| Compound | Symmetry | System | Method | 50% thermal conductivity accumulation frequency [cm-1] |
|---|---|---|---|---|
| MnGeO$_4$ | #31 | 300 K | ML-r2SCAN+U | 124 |